Machine-learning estimates, not calculations

Task: estimate the surrogate r2SCAN+rVV10 result for Cu(001) on AlN(10−10) (wurtzite structure) (remark: this method failed its lab check).
Answer: work of separation 2.24 J/m²

Q: What does surrogate r2SCAN+rVV10 give for the rhombohedral Ba3As2O8(0001)/hexagonal K3P(10-10) interface?
A: The work of separation is 0.83 J/m².

Task: estimate the surrogate r2SCAN+rVV10 result for the cubic HfN(100)/rock-salt TbAs(100) interface.
Answer: work of separation 1.36 J/m²

Task: estimate the surrogate r2SCAN+rVV10 result for the tetragonal FePt(001)/cubic Sc3InN(100) interface.
Answer: work of separation 3.5 J/m²